Machine-learning estimates, not calculations

Crystal  Symmetry  System  Theory  Result
monoclinic HfO2  -  extra, interstitial N atom beside substitutional Be on the Hf sublattice  surrogate HSE06  binding energy (positive if they attract) (Be_Hf(-2) + N_i(+1) → Be_Hf–N_i(-1)) 2.21 eV
wurtzite GaN  -  complex of Na substituting for Ga and interstitial Co  ML-estimated HSE06  complex binding energy with E_F at mid-gap 2.45 eV
wurtzite BeO  -  nearest-neighbour configuration of the C-on-O substitution and a single Sr atom replacing Be  ML-predicted HSE06  complex binding energy with E_F at mid-gap 1.07 eV
diamond cubic Si  -  complex of the Ag_Si substitutional defect and interstitial O at nearest-neighbour separation  ML-predicted HSE06  binding energy of the neutral pair 0.5 eV
bulk 2H-MoS2  -  Si on S's site next to Zn on Mo's site  ML-HSE06  binding energy of the complex formed via Si_S(0) + Zn_Mo(-2) → Si_S–Zn_Mo(-2) 0.68 eV
beta-Ga2O3  -  P substituting for O next to Sb in place of one Ga atom  estimated HSE06  binding energy of the pair in charge state +1 1.56 eV
rock-salt MgO  -  interstitial H next to interstitial Na  estimated HSE06  binding energy (positive if they attract) (H_i(-1) + Na_i(+1) → H_i–Na_i(0)) 0.8 eV
4H-SiC  -  Ge on C's site next to interstitial O  ML-predicted HSE06  binding energy (positive if they attract) (between neutral defects) 0.02 eV
h-BN  P63/mmc  silicon in place of one boron atom next to a F_i interstitial  ML-estimated HSE06  binding energy (positive if they attract) (Si_B(-1) + F_i(-1) → Si_B–F_i(-2)) 0.19 eV
α-Al2O3  R-3c  Ta on Al's site next to a vacancy of O  ML-estimated HSE06  reaction energy gain for Ta_Al(0) + v_O(0) → Ta_Al–v_O(0) 1.8 eV
tetragonal SrTiO3  I4/mcm  As substituting for Ti and the Zr-on-Ti substitution side by side  surrogate HSE06  neutral complex dissociation energy -0.09 eV
wurtzite ZnO  P63mc  C_i interstitial beside Si substituting for O  surrogate HSE06  equilibrium binding energy at the valence band's top -0.61 eV
HfZrO4  Pc  Cu on Zr's site next to interstitial Zr, an ordered alloy  ML-predicted HSE06  binding energy (positive if they attract) (Cu_Zr(-3) + Zr_i(+1) → Cu_Zr–Zr_i(-2)) 1.92 eV
rutile TiO2  -  complex of indium on the titanium site and sulfur at an oxygen site  ML-estimated HSE06  binding energy (positive if they attract) (Fermi level at mid-gap) 0.11 eV
wurtzite AlN  -  one As atom in place of a host N atom and Sn occupying one Al site side by side  ML-HSE06  binding energy (positive if they attract) (Fermi level at mid-gap) 0.24 eV
CaF2  Fm-3m  single P atom replacing Ca next to Ba substituting for Ca  ML-predicted HSE06  binding energy associated with Ba_Ca(0) + P_Ca(+3) → Ba_Ca–P_Ca(+3) 0.48 eV
hexagonal La2O3  -  In substituting for La beside Hf at a La site  ML-predicted HSE06  binding energy (positive if they attract) (Fermi level at mid-gap) 0.28 eV
α-quartz silica  -  complex formed by an interstitial vanadium atom and a C-for-O substitution  surrogate HSE06 hybrid DFT  binding energy (isolated defects minus complex) for n-type limit, EF = Ec 0.5 eV
α-Ge  -  C_Ge-Te_Ge complex  ML-estimated HSE06  complex binding energy for total charge 0 0.42 eV
InGaZnO4  P2/m  complex of a Be_Ga substitution and substitutional Be on the In sublattice, an ordered alloy  ML-predicted HSE06  binding energy (positive if they attract) (Be_Ga(0) + Be_In(+1) → Be_Ga–Be_In(+1)) 0.56 eV
orthorhombic Si2N2O  -  B on Si's site next to interstitial F  surrogate HSE06  association energy for B_Si(0) + F_i(+1) → B_Si–F_i(+1) 1.45 eV
monoclinic ZrO2  P21/c  N on O's site next to interstitial N  ML-estimated HSE06  binding energy (positive if they attract) (between neutral defects) 2.35 eV
quartz-type GeO2  -  complex of Sc replacing a Ge atom and an Y atom occupying a Ge site  surrogate HSE06  binding energy (positive if they attract) (Fermi level at the conduction band's bottom) -0.74 eV